Approximate values from a learned model for materials that may not exist (not simulated directly).

Crystal  Space group  System  Method  Result
LiTi2CuGeTeO10  P4  -  ML-HSE06 hybrid DFT  estimated bandgap 1.51 eV
ScHfOs2  Fm-3m  (310) surface  ML-DFT (PBEsol)  specific surface energy 2.91 J/m2